ML-r²SCAN+rVV10 predicts that CuAu(101) on PtSi(111) (MnP structure) (remark: this method failed a lab check) has a work of separation of 2.4 J/m². ML-r²SCAN+rVV10 predicts that a film of Al3Sc(111) on Na2O(110) (remark: this method failed a lab check) has a work of separation of 1.3 J/m². ML-r²SCAN+rVV10 gives a film of TiAl(101) on TiC(001) (remark: this method failed a lab check) a work of separation of 3.0 J/m². ML-r²SCAN+rVV10 gives a film of Hf(0001) on MgO(001) (remark: this method failed a lab check) a work of separation of 1.1 J/m². ML-r²SCAN+rVV10 gives a film of Cu(001) on SrF2(111) (remark: this method failed a lab check) a work of separation of 0.5 J/m². ML-r²SCAN+rVV10 predicts that a film of Ag(111) on Ta2Si(101) (remark: this method failed a lab check) has a work of separation of 2.6 J/m². ML-r²SCAN+rVV10 gives a film of Y(0001) on Sc2Si2O7(110) (remark: this method failed a lab check) a work of separation of 1.6 J/m². ML-r²SCAN+rVV10 gives a film of Pb(001) on Li2SiO3(100) (remark: this method failed a lab check) a work of separation of 0.3 J/m².